Properties predicted by machine learning (not first-principles results).

Q: What does ML-r2SCAN+rVV10 give for tetragonal Ba₃Sc₂O₅Br₂ in I4/mmm, no. 139?
A: The mean electron effective mass is 0.77 m_e.

Task: estimate the ML model of a dielectric-dependent hybrid with spin–orbit coupling result for SrSn0.75Ti0.25O3/CaHf0.25Sn0.75O3 on SrTiO3(001) (remark: this method failed a lab check).
Answer: electron barrier from the first layer into the second 0.20 eV

Q: What does ML-HSE06 with spin–orbit coupling give for the junction between AlAs and Al₀.₂₅Ga₀.₇₅As₀.₅₆₂₅Sb₀.₄₃₇₅, pseudomorphic on GaP(001) (remark: this method failed a lab check)?
A: The hole barrier from the first layer into the second is -1.14 eV.

Q: What does an ML model of a dielectric-dependent hybrid with spin–orbit coupling give for the junction between SrHfO₃ and BaSnO₃, pseudomorphic on GdScO₃(001) (remark: this method failed a lab check)?
A: The electron barrier from the first layer into the second is -2.99 eV.

Q: What does ML-r2SCAN+rVV10 with HSE06 band edges give for C49 ZrSi₂ (001) on α-AlAsO₄ (01-12) (remark: this method failed a lab check)?
A: The electron barrier is 1.25 eV.

Task: estimate the ML-r2SCAN with HSE06's shift result for amorphous N67W19Na14 oxide (remark: a learned potential made the glass; this method failed a lab check).
Answer: estimated Tauc gap 4.23 eV

Task: estimate the ML-r²SCAN result for a-SiO₂/(Mg,Rb)O_x/a-HfO₂ (Mg:Rb = 50:50 in the interlayer) (remark: a learned potential made the glass; this method failed a lab check; the HfO2 is largely crystalline).
Answer: threshold shift -1.282 V

Q: What does ML-r²SCAN give for V5B6 in Cmmm?
A: The phonon-limited resistivity at 300 K is 12.4 μΩ cm.